Surrogate-model predictions

Calculations on a silicon–aluminum defect pair (Si_Zr–Al_Zr) in monoclinic ZrO2 with ML-HSE06 yield a binding energy (positive if they attract) (Al_Zr(0) + Si_Zr(0) → Al_Zr–Si_Zr(0)) of 0.79 eV.
With ML-HSE06, we obtain for K migration by the interstitial mechanism in Ge in Fd-3m (diamond-cubic, charge +1) a migration barrier of 1.36 eV.
Calculations on a vacancy–phosphorus defect pair (V_Hf–P_O) in baddeleyite-type HfO2 with ML-HSE06 yield a binding energy (positive if they attract) (P_O(+3) + v_Hf(0) → P_O–v_Hf(+3)) of 8.68 eV.
Calculations on Re on Ga's site next to interstitial Ni in zinc-blende GaAs in F-43m with ML-estimated HSE06 yield a binding energy (positive if they attract) (Re_Ga(0) + Ni_i(0) → Re_Ga–Ni_i(0)) of 0.35 eV.
With ML-HSE06, we obtain for a lanthanum–aluminum defect pair (La_Zn–Al_Zn) in zinc blende ZnSe in F-43m a binding energy (positive if they attract) (between neutral defects) of -0.23 eV.
With ML-predicted HSE06, we obtain for Re on B's site next to Y on B's site in h-BN in P63/mmc a binding energy (positive if they attract) (Re_B(-1) + Y_B(-1) → Re_B–Y_B(-2)) of 1.12 eV.
Calculations on Re migration by the vacancy mechanism in ZnO in P63mc (wurtzite, on Zn's site, paired with a vacancy of Zn, charge -2) with estimated HSE06 yield a migration barrier of 1.94 eV.
Calculations on Cu migration by the interstitial mechanism in Y2O3 in Ia-3 (bixbyite, charge +2) with ML-predicted r2SCAN yield a migration barrier of 0.91 eV.
With ML-HSE06, we obtain for a fluorine–sulfur defect pair (F_i–S_O) in α-quartz SiO2 a binding energy (positive if they attract) (S_O(+1) + F_i(0) → S_O–F_i(+1)) of 3.21 eV.
With ML-HSE06, we obtain for a phosphorus–gallium defect pair (P_O–Ga_Ti) in rutile (TiO2) (remark: shallow levels aren't counted) a transition level below conduction band (+4/-2) of 1.19 eV.
With ML-predicted HSE06, we obtain for a chlorine–sulfur defect pair (Cl_i–S_C) in cubic diamond (C) a binding energy (positive if they attract) (S_C(+1) + Cl_i(+1) → S_C–Cl_i(+2)) of -0.05 eV.
Calculations on a sulfur–molybdenum defect pair (S_N–Mo_Si) in sinoite (Si2N2O) with ML-predicted HSE06 (remark: shallow levels aren't counted) yield a transition level above valence band (+1/0) of 3.56 eV.
With ML-predicted HSE06, we obtain for a lanthanum–gallium defect pair (La_Si–Ga_Hf) in hafnon (HfSiO4) a binding energy (positive if they attract) (Ga_Hf(0) + La_Si(+1) → Ga_Hf–La_Si(+1)) of 1.71 eV.
Calculations on a titanium–lithium defect pair (Ti_Al–Li_Al) in sapphire (Al2O3) with estimated HSE06 (remark: shallow levels aren't counted) yield a transition level above valence band (0/-1) of 1.02 eV.
Calculations on a chlorine–carbon defect pair (Cl_i–C_Ga) in α-GaN with surrogate HSE06 (remark: shallow levels aren't counted) yield a transition level above valence band (+2/+1) of 1.66 eV.
Calculations on a sodium–barium defect pair (Na_i–Ba_Si) in 4H-SiC with estimated HSE06 (remark: shallow levels aren't counted) yield a transition level above valence band (+1/0) of 1 eV.